Neither calculated nor measured, every value below is a machine-learned model's estimate of what the named method would find. Some random noise has been added.

Estimated pair binding energy for neutral defects (energy released on pairing) for the Sr_{B}–Pt_{B} center in cubic boron arsenide (surrogate HSE06): about 0.95 eV.
Using surrogate r²SCAN, we find that the dopant segregation energy (positive if the dopant prefers the semiconductor interior to every interface site) for an extra N atom between lattice sites at the Si(110) face beneath a layer of NbGe2 (remark: an idealized interface) is -1.71 eV.
Method: surrogate r2SCAN+rVV10; property: separation energy per unit area (after relaxation, impurity kept on the side that minimizes the energy); structure: a film of Sb(0001) on Nb-terminated NbB2(0001) (aluminium diboride type) with Mn at a dose of 8.3e14 cm^-2 at the interface (remark: this method has passed no lab check, and failed one on pairs that react); value: about 3.09 J/m^2.
The short answer is that the surrogate HSE06 interstitial trapping energy (energy before capture minus energy after, neutral charge states throughout) for Fe at an interstitial site trapped by a vacant site bordered by one Ga in substitutional positions in germanium is about 3.3 eV.
Surrogate HSE06 pairing energy (energy cost of separating the pair) for neutral defects for the (W_La + Ru_i) complex in A-La2O3: 2.5 eV.
Checked the surrogate r²SCAN interfacial segregation energy for a single Zr interstitial at the plane of contact between amorphous Sc0.9Hf0.1O1.55 and Si(001) (remark: an idealized interface; a learned potential made the glass) and got about -2.9 eV.
When the interface between Pb(001) and Ta-terminated TaB2(0001) (aluminium diboride type) containing B at a coverage of 1.75 ML (remark: not checked against measurements) is treated with surrogate r²SCAN, the work of adhesion (energy per area to part the interface into relaxed surfaces, leaving the impurity where the energy is lower) is 1.6 J/m^2.
The binding energy (positive if they attract) (between neutral defects) that surrogate HSE06 assigns to a pair made of interstitial H and In at the B position in cubic BN (F-43m, No. 216) is 1.0 eV.
The surrogate HSE06 data give the pair binding energy (neutral pair from neutral constituents, isolated defects minus complex) for the In_Si–Pt_Si pair in zinc-blende Si0.5Ge0.5 (F-43m, no. 216, ordered alloy) as about 0.3 eV.
For interstitial B attached to a cluster of three Sn substituted next to a vacancy in Ge (remark: all defects neutral), we find the surrogate HSE06 binding energy of the added interstitial to be about 4.91 eV.
We consider a pair made of Co incorporated on the In sublattice and a Na interstitial in zinc blende InP, for which the surrogate HSE06 binding energy (positive = bound) for neutral defects is about 0.50 eV.
The surrogate r²SCAN data give the separation energy per unit area (after relaxation, impurity kept on the side that minimizes the energy) for the Ir(111)-on-In2O3(0001) (corundum structure) interface carrying F at an areal density of 10.2 nm^-2 (remark: not checked against measurements) as 0.7 J/m^2.
Estimated E_b (positive means attraction) for neutral defects for the iron–sodium complex (Fe_{Si}–Naᵢ) in elemental silicon-I (surrogate HSE06): 1.40 eV.
Q: What is the surrogate r2SCAN+rVV10 relaxed separation energy per unit area for La2SiO5(100) (X1 oxyorthosilicate type) covered first with O at 2.9 atoms per nm² and then with Pb(111) (remark: this method failed a lab check: a work of adhesion's change between two substrates)? A: 1.1 J/m^2.
This section concerns a layer of Cd(0001) on a substrate of B-terminated NbB2(0001) (aluminium diboride type) with H at an areal density of 8.6 nm^-2 sandwiched between them (remark: not checked against measurements), whose relaxed separation work in surrogate r²SCAN is 0.1 J/m^2.
The surrogate r²SCAN number for the segregation energy (final minus initial energy as the dopant leaves the semiconductor interior for the best interface site) of one Au atom in an interstitial position at the junction of Au and Ge(111) (remark: an idealized interface) is -1.0 eV.
With the surrogate HSE06 functional, the binding energy (positive if they attract) (between neutral defects) for the N_O–P_O pair in α-SnO (P4/nmm) works out to 0.3 eV.
